ML-r²SCAN, quasi-harmonic to first order predicts that Cu6ZnGa in P-6m2, #187 has an average linear CTE at 300 K (r2SCAN) of 17 ppm/°C.
ML-r²SCAN+rVV10, quasi-harmonic to first order predicts that Na2Cd3Al2F14 in I213, #199 has an average linear CTE at 300 K (r2SCAN) of 16 ppm/°C.
ML-r²SCAN, quasi-harmonic to first order gives HfNi4IrPt2 in Pmm2 an average linear CTE at 300 K (r2SCAN) of 10 ppm/°C.
ML-r²SCAN, quasi-harmonic to first order predicts that Mg2Si2Sb3P in C2 has an average linear CTE at 300 K (r2SCAN) of 5 ppm/°C.